Rough figures, taken from calculations and perturbed at random

Task: estimate the approximate HSE06 result for the Ge–C complex (Ge_Si–C_i) in 4H-carborundum [P6_3mc].
Answer: transition level above valence band (+1/0) 1.89 eV

Task: estimate the approximate HSE06 result for the Ge–Cu complex (Ge_Si–Cu_i) in elemental silicon (Si).
Answer: binding energy (positive if they attract) (Fermi level at the valence band's top) 0.54 eV